# Properties predicted by machine learning for known or invented materials

ML-r²SCAN+rVV10 run on Rb4PoO (Cmcm), (110) surface finished: ionization potential = 2.19 eV
ML-r2SCAN run on RhSeF(30-1) surface (C2/m) finished: ionization potential = 5.84 eV